## MnGa₂TeMoO₁₁ (space group P1̄)
ML-r2SCAN+U and HSE06 results
static permittivity: 17.3

## Bi3RuO6 (space group R-3)
ML-r2SCAN and HSE06 results
static permittivity: 32.8

## Fe(TeS₃)F (space group P2₁/c)
ML-r2SCAN+U and HSE06 results
static permittivity: 12.2

## lithium lead oxide Li₂PbO₂ (space group C2/c)
ML-DFT (r2SCAN) results
static permittivity: 12.7

## magnesium manganese fluoride Mg₂MnF₆ (space group R3)
ML-r2SCAN+U and HSE06 results
static permittivity: 5.50

## SnMgF₅·2H₂O (space group Imma)
ML-r2SCAN+U and HSE06 results
static permittivity: 7.1

## SrZn2WN4 (space group Pmn21)
ML-DFT (r2SCAN) results
static permittivity: 12.8

## nickel iron ruthenium oxide Ni₂FeRuO₆ (space group R3)
ML-r2SCAN+U, with HSE06's ε∞ results
static permittivity: 18.5

## neodymium vanadate (space group P6₂22)
ML-DFT (r2SCAN) results
static permittivity: 10.5

## rubidium cobalt sulfide Rb₂CoS₂ (space group Ibam)
ML-r2SCAN+rVV10 and HSE06 results
static permittivity: 6.9

## Te₂O₄(P₂O₇) (space group Pnma)
ML-r2SCAN+U results
static permittivity: 8.5

## SiS(TeS₃) (space group P2₁/c)
ML-r2SCAN+U and HSE06 results
static permittivity: 10.6

## Mn₃VSn₁₄BO₃₇ (space group P1̄)
ML-r2SCAN+U and HSE06 results
static permittivity: 14.7

## bismuth zirconium hafnium oxide Bi₂ZrHfO₇ (space group P4₁)
ML-r2SCANh results
static permittivity: 42.9

## KZnPS₃ (space group C2/c)
ML-r2SCAN and r2SCAN+rVV10 results
static permittivity: 8.0

## Sr₂BC₃O₅Ta₃ (space group R3)
ML-hybrid DFT (HSE06) results
static permittivity: 25.5